A fitted model's guesses (not simulated directly)

compound & symmetry & theory & remark & result \\
\hline
amorphous Sn47Al10Se43 & - & an ML model of a learned potential & - & density 4.98 g/cm³ \\
Ag5Au6Al & Cmmm, No. 65 & ML-PBEsol & - & shear modulus 28.2 GPa \\
sulfur in copper at 650 K & - & ML-r2SCAN & - & free energy of segregation to grain boundaries -0.97 eV \\
Sr3Y3In4Bi4Ir8 & I-43m, No. 217 & ML-r2SCAN & - & phonon-limited resistivity at 300 K 132 μΩ cm \\
amorphous As45Sb15Se40 & - & ML-r2SCAN+D3 & a learned potential made the glass & formation energy 0.00 eV/atom \\
NaS3 & P21/c, No. 14 & ML-r2SCAN, with HSE06's ε∞ & - & static dielectric constant 7.3 \\
amorphous La48Al41Y11 oxide & - & ML-r2SCAN with HSE06's shift & a learned potential made the glass; this method failed a lab check & predicted Tauc gap 5.55 eV \\
BaZn2Ga2 & P4/nmm, No. 129 & ML-r2SCAN & - & formation energy -0.38 eV per atom \\